formula  symmetry  system  functional  remark  result
Sn3LiSbSe5  R3m  -  ML-hybrid DFT (HSE06)  -  predicted electronic band gap 0.4 eV
ordered Cd0.5Zn0.5S  Pmc21  zinc diffusion via vacancies, ion charge: 2, path: the easiest  ML-HSE06 on a learned potential's paths  -  migration energy barrier 1.3 eV
SiTe2  P21/c  point defect Te_i  ML-hybrid DFT (HSE06)  further charges may be stable  ε(1+/0) − Ev 0.3 eV
F-43m BAs(110) on I41/amd TiO2(101), fit 2  -  -  ML-r²SCAN+rVV10 with HSE06 band edges  -  ΔEv (BAs relative to TiO2) 3.1 eV
tantalum molybdenum boride Ta3MoB8  P6/mmm  -  ML-DFT (r2SCAN)  -  bulk elastic modulus 312 GPa
Ca3TeS2  Cc  neutral S vacancy, S-rich  ML-r²SCAN+rVV10  -  defect formation energy 5.2 eV
Cs2GeSeO6  R3  -  ML-DFT (r2SCAN)  -  hole effective mass mh* 14 m₀
PtO2  Pnna  (010) surface, from the bulk band edges  ML-DFT (r2SCAN)  -  IP 7.8 eV
intermetallic IrCuGa3  C2/m  -  ML-DFT (r2SCAN)  -  plasma frequency ωp 4.1 eV
PtSe2  P-3m1  Pt and Se on each other's sites, charge: 0  ML-r²SCAN+rVV10  -  formation energy of a close antisite pair 2.8 eV
NaZnP  P4/nmm  C on P's site  ML-r²SCAN with HSE06 band edges  further charges may be stable  ε(0/1-) − Ev 0.3 eV
amorphous Zr0.8Mg0.2O1.8/1L WSe2  -  -  ML-r²SCAN with hybrid band edges  a learned potential made the glass; this method failed a lab check  ΔEc (Zr0.8Mg0.2O1.8 relative to WSe2) 1.5 eV